Estimated by a model fitted to DFT

Compound	System	Theory	Kinetic barrier to long-range diffusion [eV]
Ga2O3	Cr in interstitial configuration [+2], β-phase	ML-r2SCAN	0.66